Estimates, from a fitted model

Columns: ML-estimated Debye temperature θ_D [K]; ML-estimated enthalpy of formation [eV per atom]; ML-estimated average atomic volume [Å³]; ML-estimated bulk modulus K [GPa]
Sr2W3(AsO)2, 270 -1.32 17.68 110
BaGdTlSe3, 170 -1.77 30.7 37
Gd1.5Lu0.5Zr2O7, 500 -3.80 13.28 160
TaAlV2, 330 -0.20 15.21 170
AuPO4, 230 -1.46 14.07 27
Mg2Cd, 280 -0.08 21.7 41
RuZn, 380 -0.07 13.71 190
CaPdSb, 250 -0.96 22.9 73
LuGe3, 290 -0.48 19.00 80
Ge0.07Ba0.93S, 240 -2.26 31.6 47
Zn2H3SbO6, 410 -1.49 9.67 80
HoCu4Ge, 320 -0.37 14.71 110
OMgBi, 220 -1.57 18.66 60
Eu3Ta, 140 0.05 35.8 23
HfNi2Te2, 210 -0.63 20.5 56
YGa3, 280 -0.59 19.26 73
LuFeSi, 320 -0.63 16.69 120
CeMoP3, 380 -0.97 18.25 120
YMn4Zn8 [I4/mmm], 360 -0.18 15.48 90
SrPdIn4, 210 -0.53 24.3 58
Ca4Rh3O10, 460 -2.09 11.71 160
P3Te3Se2, 160 -0.01 27.2 23
Pt5TlSi, 230 -0.37 15.94 200
In1.96Ga0.04Nb3.5S2, 280 -0.66 18.47 120